Estimated by a model fitted to DFT

According to estimated r²SCAN+rVV10, CaIr₂P₂(101̄0) (P3₂21) on top of Na₂Se(110) (Fm3̄m) has a work of interfacial separation of 0.9 J/m2.

At the estimated r²SCAN+rVV10 level, LaPb₃(110) (Pm3̄m) on top of ScAl₃(111) (Pm3̄m) shows a work of interfacial separation of 1.5 J/m2.

According to estimated r²SCAN+rVV10, Pm-3m SmRh(110) on P213 CoSi(110) has a work of interfacial separation of 3.2 J/m2.

According to estimated r²SCAN+rVV10, I4/mcm CuAl2(101) on Pm-3m PrCd(100) has a work of interfacial separation of 2.5 J/m2.

According to estimated r²SCAN+rVV10, Pm-3m Ca3BiN(110) on P43212 ZnP2(001) has a work of interfacial separation of 1.1 J/m2.

At the estimated r²SCAN+rVV10 level, I41md NbAs(001) on P42/nmc ZrO2(100) (remark: this method failed a lab check: work of separation) shows a work of interfacial separation of 2.7 J/m2.

According to estimated r²SCAN+rVV10, CoSn₂(100) (I4/mcm) on top of Nb₅N₆(0001) (P6₃/mcm) has a work of interfacial separation of 2 J/m2.

At the estimated r²SCAN+rVV10 level, La(001)/Na₂O(111) (remark: this method failed a lab check: a work of adhesion's change between two substrates) shows a work of separation (WoS) of 0.9 J/m2.

At the estimated r²SCAN+rVV10 level, P63mc CdSe(10-10) on Pm-3m BaSnO3(100) shows a work of interfacial separation of 0.9 J/m2.

At the estimated r²SCAN+rVV10 level, Ba(110)/Si₂N₂O(110) (remark: this method failed its lab check) shows a work of separation (WoS) of 2.3 J/m2.

At the estimated r²SCAN+rVV10 level, NiS(112̄0) (R3m) on top of PtGe(001) (Pnma) shows a work of interfacial separation of 1.5 J/m2.

According to estimated r²SCAN+rVV10, RuB₂(110) (Pmmn) on top of CoPt(001) (P4/mmm) has a work of interfacial separation of 4.6 J/m2.

At the estimated r²SCAN+rVV10 level, Pm-3m NdHg(100) on Pm-3m TmAu(100) shows a work of interfacial separation of 2.6 J/m2.

At the estimated r²SCAN+rVV10 level, Al(110) (Fm3̄m) on top of ZrO₂(110) (Fm3̄m) (remark: this method failed a lab check: work of separation) shows a work of interfacial separation of 1.4 J/m2.

At the estimated r²SCAN+rVV10 level, R-3m TlErS2(0001) on Fm-3m CdF2(111) shows a work of interfacial separation of 0.3 J/m2.

According to estimated r²SCAN+rVV10, CaAg(001) (Cmcm) on top of Gd₂BiO₂(001) (I4/mmm) has a work of interfacial separation of 2 J/m2.

According to estimated r²SCAN+rVV10, In(101) (I4/mmm) on top of NaN₃(112̄0) (R3̄m) (remark: this method failed a lab check: work of separation) has a work of interfacial separation of 0.3 J/m2.

According to estimated r²SCAN+rVV10, Fm-3m Cu(111) on Fm-3m NaI(100) (remark: this method failed a lab check: work of separation) has a work of interfacial separation of 0.5 J/m2.

At the estimated r²SCAN+rVV10 level, BaPd(111) (Cmcm) on top of LiGa(111) (Fd3̄m) shows a work of interfacial separation of 1.1 J/m2.

At the estimated r²SCAN+rVV10 level, Ga(001) (Cmce) on top of TiC(100) (Fm3̄m) shows a work of interfacial separation of 2 J/m2.

At the estimated r²SCAN+rVV10 level, C(0001) (P6₃/mmc) on top of CoSn₂(101) (I4/mcm) shows a work of interfacial separation of 0.2 J/m2.

At the estimated r²SCAN+rVV10 level, ScB₂(112̄0) (P6/mmm) on top of BaI₂(100) (Pnma) (remark: this method failed a lab check: work of separation) shows a work of interfacial separation of 0.6 J/m2.

At the estimated r²SCAN+rVV10 level, Ga(010)/Ta₂C(0001) (remark: this method has passed no lab check, and failed one on pairs that react) shows a work of separation (WoS) of 3.9 J/m2.

According to estimated r²SCAN+rVV10, PtSn(101̄0) (P6₃/mmc) on top of PdTe(101̄0) (P6₃/mmc) has a work of interfacial separation of 1.8 J/m2.

According to estimated r²SCAN+rVV10, Fm-3m LiCl(100) on P4/nmm NdOCl(001) has a work of interfacial separation of 0.2 J/m2.

At the estimated r²SCAN+rVV10 level, ZrRu(100) (Pm3̄m) on top of Nb₂AlC(101̄0) (P6₃/mmc) shows a work of interfacial separation of 3.1 J/m2.

According to estimated r²SCAN+rVV10, YbIn(111) (Pm3̄m) on top of V₅Si₃(101) (I4/mcm) has a work of interfacial separation of 2.9 J/m2.

According to estimated r²SCAN+rVV10, Zr₅Si₃(101̄1) (P6₃/mcm) on top of Sr₂NBr(101̄4) (R3̄m) (remark: this method failed a lab check: work of separation) has a work of interfacial separation of 1.7 J/m2.

According to estimated r²SCAN+rVV10, W₂C(101) (Pbcn) on top of Au(111) (Fm3̄m) has a work of interfacial separation of 3.5 J/m2.

At the estimated r²SCAN+rVV10 level, NbSe₂(0001) (P6₃/mmc) on top of HfO₂(111) (Fm3̄m) (remark: this method failed a lab check: work of separation) shows a work of interfacial separation of 0.5 J/m2.

According to estimated r²SCAN+rVV10, Fm-3m Ir(110) on Pm-3m HfRu(100) has a work of interfacial separation of 6.1 J/m2.

According to estimated r²SCAN+rVV10, TiRu(110) (Pm3̄m) on top of Cr₃C₂(001) (Pnma) has a work of interfacial separation of 5.1 J/m2.